Approximate values from a learned model for known or invented materials:

When SbBi3Se6 (P21/m) is calculated with ML-r2SCAN+rVV10, the SOC-corrected formation energy is -0.29 eV atom⁻¹.
We ran ML-r2SCAN+U on FrNiPdF5 (francium nickel palladium fluoride) (Imma) and found that its SOC-corrected formation energy is -2.17 eV atom⁻¹.
We ran ML-r2SCAN on Rh2Pt3Cd2 (C2/m) and found that its SOC-corrected formation energy is -0.15 eV atom⁻¹.
We ran ML-r2SCAN on TiP2 (titanium diphosphide) (Pnma) and found that its SOC-corrected formation energy is -0.84 eV atom⁻¹.